Approximate values from a learned model for materials that may not exist.

ML-r2SCAN run on monoclinic AgCu₇ (C2/m) finished: predicted band gap E_g = 0.0 eV
ML-r2SCAN+rVV10 run on C9H6Br2Cl2N4O2 (P-1) finished: predicted band gap E_g = 2.9 eV
ML-r2SCAN run on tetragonal AuPt₉Mn₂ (P4/mmm) finished: predicted band gap E_g = 0.0 eV
ML-r2SCAN+rVV10 run on monoclinic Tl₂CsBS₃ (P2₁/m) finished: predicted band gap E_g = 1.9 eV